orthorhombic ordered Sr0.75Ca0.25S [Cmmm, no. 65] by ML-r²SCAN+rVV10 (remark: without LO-TO splitting) → highest phonon wavenumber at q = 0 (without LO–TO splitting) 269 cm^-1
orthorhombic Na2PtO2 (001) contacted by L12 ScRh3 (110) by ML-r²SCAN+rVV10 with HSE06 band edges (remark: this method failed a lab check) → electron barrier height 1.26 eV
hexagonal GaN (0001)A grown on rocksaline MgMoN2 (0001) by ML-r²SCAN+rVV10 with HSE06 band edges → valence band offset of GaN with respect to MgMoN2 -2.49 eV
orthorhombic Mg9Al2Ga3Mo4 [Pmc2_1, no. 26] by ML-r²SCAN → modulus of rigidity (G) 49 GPa
a-Mg-Si-Al-Ta-O (cation ratio Mg:Si:Al:Ta = 36:34:25:5) by an ML model of a learned potential → density 3.03 g cm⁻³
monoclinic ordered Ga0.5In0.5Sb [P2_1/m, no. 11], In(Ga), in the growth that favours it most by ML-r²SCAN+rVV10 with HSE06 band edges (remark: further charges may be stable) → formation energy with the Fermi level at midgap 0.02 eV
HfSi on AlP(110) by ML-r²SCAN → interface energy 1.03 J/m^2
a-Si-P-La-Ca-O (cation ratio Si:P:La:Ca = 58:17:16:9) by ML-r²SCAN with HSE06's shift (remark: a learned potential made the glass; this method failed a lab check) → predicted optical gap E_opt from Tauc extrapolation 6.75 eV
film of Ta2B on AlN (10-10) by ML-r²SCAN with HSE06 band edges (remark: this method failed a lab check) → electron barrier height 2.47 eV
Pt5Ga3 on H-terminated diamond(110) by ML-r²SCAN with HSE06 band edges (remark: this method failed a lab check) → electron barrier height 4.91 eV
orthorhombic Hf2Au3 [Fdd2, no. 43] by ML-r²SCAN → predicted band gap 0.00 eV
CuY2Al2F15 [R-3c] by ML-HSE → predicted band gap 4.12 eV
KTaxSb1−xO3 (x = 0.5)–Sr0.5Ca0.5Sn0.5Ti0.5O3 heterointerface on SrZr0.75Hf0.25O3(001) by an ML model of a dielectric-dependent hybrid + SOC (remark: this method failed a lab check) → valence band offset of KTa0.5Sb0.5O3 with respect to Sr0.5Ca0.5Sn0.5Ti0.5O3 -0.04 eV
monoclinic LuTaO4 (11-1) contacted by tetragonal FePt (001) by ML-r²SCAN+rVV10 with HSE06 band edges (remark: this method failed a lab check) → electron barrier height 1.43 eV
monoclinic Cs6Rb3CaGe2S9 [Cm, no. 8], (010) facet by ML-r²SCAN+rVV10 → surface formation energy 0.32 J/m^2
Al (111)/BaWO4 (001) interface by ML-r²SCAN+rVV10 with HSE06 band edges → electron barrier height 1.36 eV